ML-DFT-r2SCAN gives a-Y₀.₁₇Se₀.₇₃S₀.₁ (remark: a learned potential made the glass) a low-frequency dielectric constant of 12.4.
ML-DFT-r2SCAN predicts that amorphous Pb51Zr31Si18 oxide (remark: a learned potential made the glass) has a low-frequency dielectric constant of 18.6.